Surrogate-model predictions

{"compound": "monoclinic HfO2", "space_group": "P21/c", "system": "Na on Hf's site next to Ta on Hf's site", "method": "ML-estimated HSE06", "remark": "shallow levels aren't counted", "(0/+) CTL above the VBM [eV]": 0.67}